Estimates for ideal, clean interfaces

crystal  theory  remark  W_sep [J/m2]
film of Ru(0001) on W2C(111)  surrogate r2SCAN+rVV10  this method has passed no lab check, and failed one on pairs that react  4.5
TiSb2(112) deposited on ThO2(110)  surrogate r2SCAN+rVV10  this method failed a lab check: work of separation  1.1
Mg2Sn(111) deposited on cubic CdS(110)  surrogate r2SCAN+rVV10  -  0.8
Cmce CoGe2(110) on P-3m1 Ta2C(01-11)  surrogate r2SCAN+rVV10  -  3.6
Pt(001) on SnO2(101) (rutile structure)  surrogate r2SCAN+rVV10  this method failed a lab check: a work of adhesion's change between two substrates  2.1
LaPt2(111) deposited on Ti3AlC2(0001)  surrogate r2SCAN+rVV10  -  3.4
SrHg(100) deposited on LiPd(10-11)  surrogate r2SCAN+rVV10  -  1.7
P63/mmc Mg(10-11) on P212121 BaGeO3(001)  surrogate r2SCAN+rVV10  this method failed a lab check: work of separation  0.8
W2B(001) deposited on cubic ZnS(100)  surrogate r2SCAN+rVV10  this method failed a lab check: work of separation  3
P42/mnm SnO2(110) on I41/a HfGeO4(112)  surrogate r2SCAN+rVV10  -  1.9
Ba2CaWO6(110) deposited on SrHfO3(101)  surrogate r2SCAN+rVV10  -  2.7
ThSe(100) deposited on SrCuAs(10-10)  surrogate r2SCAN+rVV10  this method failed a lab check: work of separation  1
P4/nmm BaHCl(101) on I-42m Cu2HgSiTe4(001)  surrogate r2SCAN+rVV10  -  0.6
film of Mg(0001) on AlF3(10−10)  surrogate r2SCAN+rVV10  this method failed a lab check: a work of adhesion's change between two substrates  0.7
RuTe2(110) deposited on TiO2(110) (P42/mnm)  surrogate r2SCAN+rVV10  -  0.6
Fm-3m PtIn2(111) on P63mc CdSe(11-20)  surrogate r2SCAN+rVV10  this method failed a lab check: work of separation  0.8
Pm-3m HoMg(100) on P-3m1 Rb2PtC2(10-10)  surrogate r2SCAN+rVV10  this method failed a lab check: work of separation  0.7
film of Al(111) on SrMoO4(112)  surrogate r2SCAN+rVV10  this method failed a lab check: a work of adhesion's change between two substrates  0.7
ZnPtF6(01-12) deposited on KTaO3(110)  surrogate r2SCAN+rVV10  -  1.5
Cmc21 Si2N2O(110) on P2/c ScTaO4(010)  surrogate r2SCAN+rVV10  -  2.5
Cd(0001) on Si3N4(0001) (α-silicon nitride structure)  surrogate r2SCAN+rVV10  this method failed its lab check  0.7
Tb(10-10) deposited on MgF2(101)  surrogate r2SCAN+rVV10  this method failed a lab check: work of separation  0.8
F-43m GaP(110) on Ia-3 Dy2O3(110)  surrogate r2SCAN+rVV10  -  1.4
MoP(10-11) deposited on Pt2Ge3(100)  surrogate r2SCAN+rVV10  -  2.9
Ti3AlC(100) deposited on NbSe2(0001)  surrogate r2SCAN+rVV10  -  1.9
Mo3Te4(01-12) deposited on InP(110)  surrogate r2SCAN+rVV10  this method failed a lab check: work of separation  0.5
Im-3m Cs(111) on P6/mmm YCu5(0001)  surrogate r2SCAN+rVV10  -  0.9
CdSnP2(100) deposited on CaS(100)  surrogate r2SCAN+rVV10  -  0.4
Pd3Sn(110) deposited on Mo3Si(110)  surrogate r2SCAN+rVV10  -  4.6
Cmcm CaSO4(010) on R-3m Ba2NF(01-12)  surrogate r2SCAN+rVV10  -  0.3
Pm-3n V3Sn(100) on P6/mmm TaB2(10-12)  surrogate r2SCAN+rVV10  -  4.1
Pd3Sn(110) deposited on SrTiO3(100)  surrogate r2SCAN+rVV10  this method failed a lab check: work of separation  1.5